None of the values below was calculated or measured; each is a machine-learned estimate of what the named method would yield. Some random noise has been added.

The ML-predicted HSE06 data give the neutral-pair binding energy for the S_Si substitutional defect directly beside Fe at a site normally held by Ge in SiGe, ordered as zinc blende (the real alloy is random) as 2.2 eV.
The table lists the ML-predicted HSE06 binding energy (neutral pair relative to its separate neutral parts, positive if bound) for the first-neighbour pair formed by a single Na interstitial and one C atom in place of a host O atom in GeO2 (P3121) as about 2.9 eV.
Applied to Sr occupying one Ge site next to the F-on-Ge substitution in SiGe (F-43m), ML-predicted HSE06 gives the pair binding strength (energy by which the neutral pair lies below its separate neutral constituents) as about 3.1 eV.
Property: pairwise binding energy; system: an interstitial Ta atom paired with one H atom in place of a host O atom at nearest-neighbour distance in α-Al2O3 (remark: all defects neutral); ML-predicted HSE06 value: about 3.0 eV.
For the total binding energy (energy released on assembling the neutral cluster from isolated neutral defects) for the dopant-decorated vacancy In2Ge2V in silicon, the ML-predicted HSE06 value is about 4.6 eV.
This section concerns germanium containing the N interstitial attached to a vacancy decorated with three N on adjacent substitutional sites, whose trapping energy (energy released when the neutral cluster binds one more neutral interstitial) in ML-predicted HSE06 is 2.4 eV.
Note that the ML-predicted HSE06 neutral binding energy (referenced to the two isolated neutral defects, positive if pairing is favoured) for an extra H atom between lattice sites in the first coordination shell of one Au atom in an interstitial position in SiGe, ordered as zinc blende (the real alloy is random) is about 1.4 eV.
Based on ML-predicted HSE06, the pair binding energy for an extra Ni atom on the monolayer paired with the S adatom at nearest-neighbour distance in monolayer MoSe2 (remark: all defects neutral) is estimated at 2.13 eV.
What does ML-predicted HSE06 give for the binding energy (energy released when two neutral defects form a neutral pair) of the Pd_i defect next to the C_As substitutional defect in AlAs (F-43m)? 1.18 eV.
Method: ML-predicted HSE06; property: interstitial trapping energy (energy before capture minus energy after, neutral charge states throughout); structure: Si containing interstitial Ru attached to the vacancy-centred Ge4V cluster; value: 3.37 eV.
With ML-predicted r2SCAN+rVV10, the work of separation for Cu(111) on B-ended ReB2(0001) (rhenium diboride structure) with 3.9e14 atoms/cm² of C trapped beneath the film (remark: this method has passed no lab check, and failed one on pairs that react) is 2.12 J/m2.
What does ML-predicted HSE06 give for the complex binding energy (sum of the two neutral formation energies minus that of the neutral pair) of the nearest-neighbour pair of Li substituting for Ge and Cu substituting for Si in SiGe, ordered as zinc blende (the real alloy is random)? 1.41 eV.
The relaxed separation energy per unit area that ML-predicted r2SCAN+rVV10 assigns to an overlayer of Fe(110) on BaO-ended BaTiO3(001) (cubic perovskite structure) with 1.1e15 atoms/cm² of S at the buried interface (remark: this method failed a lab check: a work of adhesion's change between two substrates) is about 0.31 J/m².
Our ML-predicted r2SCAN+rVV10 estimate of the relaxed adhesion energy (work per area to split the interface, minimized over which surface keeps the impurity) for the Ru(0001)/TaB(111) (CrB structure) stack with O impurities at 8.2e14 cm⁻² between the layers (remark: this method has passed no lab check, and failed one on pairs that react) is about 1.4 J/m².
